formula; method; remark; ε(0)
a-Si0.75B0.25OxNy (N/(N+O) = 0.53); ML-r2SCAN meta-GGA; a learned potential made the glass; 5.70
amorphous Al86La14 oxynitride with 46% N; ML-r2SCAN meta-GGA; a learned potential made the glass; 12.3
a-Zr0.5Nb0.22Si0.18Al0.1O2.06; ML-r2SCAN meta-GGA; a learned potential made the glass; 16.8
a-Zn0.8P0.2O1.3; ML-r2SCAN meta-GGA; a learned potential made the glass; 10.5
amorphous La59Mo41 oxide; ML-r2SCAN meta-GGA; a learned potential made the glass; 18.9
a-Zr0.48Al0.28Y0.16Ti0.08O1.78; ML-r2SCAN meta-GGA; a learned potential made the glass; 19.0
a-Ge21S48Si4Te27; ML-r2SCAN meta-GGA; a learned potential made the glass; 9.8
a-Ti0.68La0.32O1.84; ML-r2SCAN meta-GGA; a learned potential made the glass; 27.5
a-Al0.56Ba0.25Si0.17Sr0.02OxNy (N/(N+O) = 0.45); ML-r2SCAN meta-GGA; a learned potential made the glass; 11.3
amorphous Hf70Nb19Al11 oxynitride with 31% N; ML-r2SCAN meta-GGA; a learned potential made the glass; 22.9
a-Ge21P36S29Se14; ML-r2SCAN meta-GGA; a learned potential made the glass; 9.8
a-Ga10Ge56Se14Te20; ML-r2SCAN meta-GGA; a learned potential made the glass; 22.3